Estimates for ideal, clean interfaces

{"compound": "P63/mmc Co(0001) on P4/nmm PaAs2(001)", "method": "surrogate r2SCAN+rVV10", "work per unit area to separate the interface into two free surfaces [J/m2]": 2.8}